Estimates, from a fitted model

For each compound: ML-estimated electron effective mass [m₀]; ML-estimated polycrystalline bulk modulus [GPa]; ML-estimated total thermal conductivity [W/(m K)]; ML-estimated band gap [electron volts]; ML-estimated Young's modulus E [GPa]
In2ZnSeS3: 0.21 42.3 2.93 2.49 54
cubic TaSmCo2O6 (Fm-3m): 6.2 167 2.38 2.31 189
KCdSb: 0.09 25.2 1.64 0.33 34.7
cubic Pb0.4Ge0.6S (Fm-3m): 0.26 45.3 0.90 0.98 54
Mg2As0.65P1.35O7: 0.57 112 3.66 6.67 158
GaK3Sb2: 0.37 17.3 1.15 0.95 22.2
BeGeAs2: 0.35 78 37.1 1.44 128
monoclinic InSBr7 (Pc): 1.0 10.3 0.63 2.55 14.9